Estimated by a model fitted to DFT

1. Im-3m K(110) on P3221 SiO2(10-10): ML-predicted r2SCAN+rVV10 (remark: this method failed a lab check: work of separation) work of separation 1.86 J/m^2
2. Co<sub>2</sub>MnGe (110) (Fm-3m)/LaTaO<sub>4</sub> (100) (P2<sub>1</sub>/c): ML-predicted r2SCAN+rVV10 (remark: this method failed a lab check: work of separation) work of separation 1.31 J/m^2
3. Cu (110) (Fm-3m)/Ca<sub>2</sub>Ta<sub>2</sub>O<sub>7</sub> (100) (Fd-3m): ML-predicted r2SCAN+rVV10 (remark: this method failed a lab check: work of separation) work of separation 0.87 J/m^2
4. F-43m ScPtSb(100) on P42/mnm MgF2(110): ML-predicted r2SCAN+rVV10 work of separation 0.78 J/m^2